Approximate values from a learned model for possibly hypothetical materials:

Calculations on zirconium lead oxide (ZrPbO4) in I4_1md, No. 109 with ML-r2SCANh yield a predicted bandgap energy of 2.3 eV.

Calculations on LaPtP in I41md with ML-r2SCAN, quasi-harmonic to first order yield an average linear CTE at room temperature (r2SCAN) of 9 10⁻⁶/K.

With ML-r2SCAN+rVV10, we obtain for a two-layer SbBiO4 slab (remark: this method failed a lab check) a separation energy per unit area of 0.48 J/m².

Calculations on the (110) face of BaPt2In2 intermetallic in I4/mmm, No. 139 with ML-RPBE yield an E_ads(H) from RPBE of -0.2 eV.